Estimates, from a fitted model

For each compound: ML-estimated bandgap [eV]; ML-estimated microhardness [GPa]; ML-estimated thermal conductivity [W/mK]; ML-estimated Debye θ [K]; ML-estimated bulk modulus [GPa]
LuIn$_3$Se$_6$ (lutetium indium selenide) is 1.4 2.0 0.8 190 44.8
CsSb$_{0.8}$Bi$_{1.2}$ is 0.29 1.1 0.60 120 19.6
GaSbSe$_{0.3}$ is 0.73 3.7 2.9 250 50
Pd0.95Cu0.05O is 0.9 5.9 14 320 177
Mg$_2$Ga$_{1.75}$K$_{0.25}$S$_2$Te$_3$ is 2.1 2.2 1.4 210 32.4
CsNd$_2$Ag$_7$Se$_7$ (cesium neodymium silver selenide) is 1.3 1.2 0.33 170 43.9
MgH$_2$Se$_2$O$_{3.78}$S$_{2.22}$ is 3.6 1.9 1.8 270 21.7
LaV$_{0.05}$ZnAs$_{0.95}$O is 1.2 5.1 2.7 310 80